Approximate values from a learned model for possibly hypothetical materials (not first-principles results)

| compound | space group | functional | stiffness coefficient c11 [GPa] |
|---|---|---|---|
| AgIrSn₄ | No. 123 | ML-DFT-r2SCAN | 129 |
| Ba₃RaCu₂F₁₂ | No. 2 | ML-r²SCAN+U | 86 |
| Pt₅Zn | No. 12 | ML-DFT-r2SCAN | 350 |
| BaEu₃Sc₂AlRh₄O₁₃ | No. 31 | ML-DFT-r2SCAN | 251 |